# Values estimated by a neural network for known or invented materials (not first-principles results)

[ML-r2SCAN with hybrid band edges] GaN with an a-Sc0.6Ca0.4O1.11N0.12 overlayer (remark: a learned potential made the glass; this method failed a lab check): conduction band discontinuity (barrier for electrons) = 1.52 eV
[ML-LDA] hexagonal SrCa3Mg4Ag4 (space group P-62m): predicted bandgap energy = 0.00 eV
[an ML model of a dielectric-dependent hybrid+SOC] KTaO3–Ba0.5Pb0.5TiO3 heterointerface on BaHf0.5Sn0.5O3(001) (remark: this method failed a lab check): CBO (Ba0.5Pb0.5TiO3 relative to KTaO3) = -0.34 eV
[ML-r2SCAN] Th5Au2Sb (space group I4/mcm): plasma frequency = 2.64 eV
[ML-r2SCAN] Ca3Ag on amorphous Al2O3 (remark: a learned potential made the glass): unrelaxed work of separation = 2.62 J m⁻²
[ML-r2SCAN] triclinic Al3AsTePo2 (space group P1): ion-clamped dielectric constant (r²SCAN) = 8.8
[ML-r2SCAN+rVV10] Fm-3m Pt(111) on Fm-3m LaBi(100) (remark: this method failed a lab check): interfacial work of separation = 2.69 J m⁻²
[ML-r2SCAN+rVV10 with HSE06 band edges] RuAl(110) bonded to Al2O3(11−20) (corundum type): n-SBH = 3.40 eV
[ML-r2SCAN+U] monoclinic CoMnAs2O6 (space group C2/c): effective mass of a hole (m*_h) = 7.9 mₑ
[ML-r2SCAN] glassy Zr83Si9P8 (remark: a learned potential made the glass): density ρ = 6.26 g/cm^3
[ML-r2SCAN with HSE06 band edges] ReSi/AlGaN2(0001) contact (remark: this method failed a lab check): n-SBH = 1.15 eV
[ML-r2SCAN with HSE06 band edges] LuPO4 (space group P21/c), Na on Lu's site, in the growth that favours it most (remark: further charges may be stable): defect formation energy at mid-gap = -1.19 eV
[an ML model of a dielectric-dependent hybrid+SOC] PbZr0.75Ti0.25O3/Ba0.5Ca0.5ZrO3 on LaInO3(001) (remark: this method failed a lab check): CBO (Ba0.5Ca0.5ZrO3 relative to PbZr0.75Ti0.25O3) = 1.08 eV
[ML-r2SCAN] orthorhombic BaIrO3 (barium iridium trioxide) (space group Immm), neutral vacancy on the Ba sublattice, at the Ba-rich extreme: defect formation energy = 6.64 eV
[ML-r2SCAN+U] tetragonal FeMg2O6 (space group P-4n2): effective mass of a hole (m*_h) = 4.8 mₑ
[ML-r2SCAN] crystalline Ni3Al on amorphous HfO2 with 2 O/nm² between them (remark: a learned potential made the glass; this method failed a lab check): EWF = 4.62 eV
[ML-r2SCAN+rVV10] orthorhombic CrPCl (space group Pmmm), (001) face: work function Φ = 5.61 eV
[ML-HSE06] Al2O3-MgO-Ta2O5 glass (43.2 mol% Al2O3 and 8.3 mol% Ta2O5, balance MgO) (remark: a learned potential made the glass): predicted electronic band gap taking tail states into account = 5.12 eV
[ML-r2SCAN+rVV10] amorphous Sn46In34Ga12Hf8 oxide (remark: a learned potential made the glass): ΔE_f = -1.96 eV atom⁻¹
[ML-r2SCAN] monoclinic Y2Cd4Cu2SeS4O3 (space group Pm): electron band mass = 0.251 mₑ
[ML-r2SCAN] tetragonal TeCrCuAs2 (space group I-4m2): E_form = -0.12 eV atom⁻¹
[ML-r2SCAN+rVV10, averaged at 300 K] monoclinic Bi2BeTa2O9 (space group Cc): direction-averaged hole mass = 3.5 mₑ
[ML-r2SCAN] cubic Mn3ZnS4 (space group P-43m), neutral vacancy on the Zn sublattice, at the Zn-rich extreme: defect formation energy = 3.99 eV
[ML-HSE06+SOC] MgZnO (25% Mg)–AlGaN (93.75% Al) heterointerface on GaN(10−10) (remark: this method failed a lab check): VBO (Mg0.25Zn0.75O relative to Al0.9375Ga0.0625N) = 0.42 eV
[ML-r2SCAN] Sr3Co in contact with a-ZrO2, interfacial oxygen 4.5 nm⁻² (remark: a learned potential made the glass; this method failed a lab check): EWF = 3.48 eV
[ML-r2SCAN+rVV10 with HSE06 band edges] P63mc CdS(11-20) on Pm-3m Mg3NF3(100): VBO (CdS relative to Mg3NF3) = 0.71 eV
[ML-r2SCAN with HSE06's shift] amorphous Zn61As15Se24 (remark: a learned potential made the glass; this method failed a lab check): predicted Tauc optical gap = 1.45 eV
[ML-HSE06] Te67Se18As15 glass (remark: a learned potential made the glass): predicted bandgap without tail states = 1.29 eV
[ML-r2SCAN] orthorhombic Ba2HgO3 (space group Cmc21), at a temperature of 300 K: monoisotopic lattice thermal conductivity = 2.04 W/m·K
[ML-r2SCAN] SmMg2Cu9 (space group P63/mmc), (10-12) surface: work function Φ = 3.84 eV
[ML-HSE06] rhombohedral Ca3Cr2O9 (space group R-3c): E_form = -2.32 eV atom⁻¹
[ML-r2SCAN] DyCu3B2 (space group P6/mmm), (11-21) surface: work function Φ = 3.83 eV